KNiIrF6 (P312)
functional: ML-r2SCAN+U+rVV10
m_e* in the ab plane: 17.6 m₀

Cd5Te4Se (P3m1)
functional: ML-r2SCAN+rVV10
m_e* in the ab plane: 0.120 m₀

Al2TeSe4 (I4/m)
functional: ML-r2SCAN+rVV10
m_e* in the ab plane: 0.71 m₀

Co(OH)F (R3m)
functional: ML-r2SCAN+U
m_e* in the ab plane: 0.82 m₀

CsRhF6 (R-3)
functional: ML-r2SCAN meta-GGA
m_e* in the ab plane: 36 m₀

NH6PO4 (P4)
functional: ML-r2SCAN meta-GGA
m_e* in the ab plane: 0.54 m₀

RbAlTiO4 (P31c)
functional: ML-r2SCAN meta-GGA
m_e* in the ab plane: 2.81 m₀

Y3BeSbS7 (P63)
functional: ML-r2SCAN meta-GGA
m_e* in the ab plane: 2.84 m₀